Estimates, from a fitted model

# ML-estimated thermal conductivity [W/(m K)]; ML-estimated volume per atom [Å³]; ML-estimated highest Γ-point phonon frequency [meV]; ML-estimated Debye temperature Θ_D [K]
Ca3C2O7 | 2.91, 12.4, 182, 484
Cs<sub>3</sub>Ba<sub>7</sub>Cd<sub>2</sub>As<sub>7</sub> | 0.62, 36, 22.0, 156
CsCr5Se8 (C2/m) | 1.46, 22, 36.7, 246
Li<sub>3</sub>SbS<sub>4</sub> | 3.66, 21, 54.5, 292
AgIn<sub>4.96</sub>Al<sub>0.04</sub>S<sub>8</sub> | 2.41, 23, 46.1, 236
Ag3LaSb2 | 3.30, 23, 19.3, 206
Rb<sub>3</sub>Li<sub>4</sub>Fe<sub>7</sub>S<sub>14</sub> | 3.47, 23, 54.6, 252
ICl<sub>5</sub> | 0.73, 30, 47.2, 141
Sm<sub>2</sub>SnO<sub>5</sub> | 3.00, 14.3, 86.5, 404
NaBiSeO | 0.92, 21, 56.2, 213
Cd<sub>0.8</sub>Be<sub>0.2</sub>Te | 1.76, 31, 52.6, 175
ordered TlTe<sub>0.5</sub>Se<sub>1.5</sub> | 0.438, 30, 26.2, 131
CrGeSe<sub>3</sub> | 2.78, 22, 43.0, 233
Pb<sub>0.76</sub>Sn<sub>0.24</sub>S (No. 62) | 0.58, 26, 30.4, 193
SrTm2S4 | 2.07, 24, 39.5, 286
MoSeO<sub>3</sub> | 2.86, 15.7, 106, 259